ML-HSE06 hybrid DFT predicts that Bi4ZrSi5O18 in Pm has a high-frequency dielectric constant of 3.41.